ML-r2SCAN with HSE06's shift gives amorphous Si43Hf34Mo23 oxide (remark: a learned potential made the glass; this method failed a lab check) an estimated Tauc-plot optical bandgap of 4.24 eV.
ML-r2SCAN+rVV10 with HSE06 band edges predicts that P63/mmc WB2(0001) on P41212 TeO2(101) (remark: this method failed a lab check) has an electron injection barrier of 1.86 eV.